Machine-learning estimates, not calculations

With ML-estimated HSE06, we obtain for the nearest-neighbour pair of substitutional K on the Si site and the As-on-Si substitution in 4H-SiC a neutral complex dissociation energy of 2.8 eV.